A fitted model's guesses for known or invented materials (not calculations):

Ti-Os-Sn compound TiOsSn in Ima2, neutral vacancy on the Ti sublattice, Ti-rich; ML-DFT-r2SCAN; E_f: 2.50 eV
CaMg4Sc2Nb5Sn3 in Pmm2, neutral vacancy on the Sn sublattice, Sn-rich; ML-DFT-r2SCAN; E_f: 3.62 eV
Ta-Zn-Au compound Ta8ZnAu3 in Pmmm, neutral vacancy on the Zn sublattice, Zn-rich; ML-DFT-r2SCAN; E_f: 2.27 eV
BaTiO3 in Cmcm, neutral Ba vacancy, Ba-rich; ML-DFT-r2SCAN; E_f: 10.41 eV
Cu3TaTe3Se in R3m, neutral vacancy on the Se sublattice, Se-rich; ML-r2SCAN+rVV10; E_f: 4.04 eV
strontium platinum oxide SrPtO3 in Pbca, neutral vacancy on the O sublattice, O-rich; ML-DFT-r2SCAN; E_f: 2.30 eV
RaFe2(AsO4)2 in R-3, neutral vacancy on the O sublattice, O-rich; ML-r2SCAN+U; E_f: 2.50 eV
Cu2BaGeTe3S in Cm, neutral vacancy on the Cu sublattice, Cu-rich; ML-r2SCAN+rVV10; E_f: 0.06 eV
Pt5Sc3 in P-62m, neutral Pt vacancy, Pt-rich; ML-DFT-r2SCAN; E_f: 1.21 eV
CuLu2S4O16 in P-1, neutral vacancy on the Cu sublattice, Cu-rich; ML-DFT-r2SCAN; E_f: 4.43 eV
MgSnSb in P1, neutral Sn vacancy, Sn-rich; ML-r2SCAN+rVV10; E_f: 1.17 eV
Sc4SnSb2Se in P2/m, neutral vacancy on the Sn sublattice, Sn-rich; ML-r2SCAN+rVV10; E_f: 2.19 eV
NbTa3N4 in Pm-3m, neutral Nb vacancy, Nb-rich; ML-DFT-r2SCAN; E_f: -0.33 eV
La-Rh-Pt compound LaRh2Pt3 in P6/mmm, neutral vacancy on the Rh sublattice, Rh-rich; ML-DFT-r2SCAN; E_f: 0.64 eV
Zn3Sn2S5 in C2/m, neutral S vacancy, S-rich; ML-r2SCAN+rVV10; E_f: 2.71 eV
calcium antimonide Ca2Sb in I4/mmm, neutral vacancy on the Ca sublattice, Ca-rich; ML-r2SCAN+rVV10; E_f: 0.94 eV
lanthanum heptatantalate in Amm2, neutral vacancy on the O sublattice, O-rich; ML-DFT-r2SCAN; E_f: 5.09 eV
titanium tantalum carbide Ti5TaC5 in C2/m, neutral vacancy on the Ta sublattice, Ta-rich; ML-DFT-r2SCAN; E_f: 6.05 eV
Pb-Zn-Bi compound PbZnBi2 in I4/mmm, neutral vacancy on the Pb sublattice, Pb-rich; ML-r2SCAN+rVV10; E_f: 0.47 eV
radium lanthanum copper sulfide RaLaCuS3 in Cmcm, neutral vacancy on the La sublattice, La-rich; ML-DFT-r2SCAN; E_f: 8.16 eV
Ba-Ir-Ga compound Ba2Ir2Ga5 in P4/mmm, neutral vacancy on the Ga sublattice, Ga-rich; ML-DFT-r2SCAN; E_f: 1.66 eV
Ti6OBr5 in C2/m, neutral vacancy on the Br sublattice, Br-rich; ML-DFT-r2SCAN; E_f: 3.18 eV
Ti4AsSe5 in C2/m, neutral As vacancy, As-rich; ML-DFT-r2SCAN; E_f: 3.14 eV
hafnium aluminum silicide Hf3AlSi in Cmcm, neutral vacancy on the Si sublattice, Si-rich; ML-DFT-r2SCAN; E_f: 3.78 eV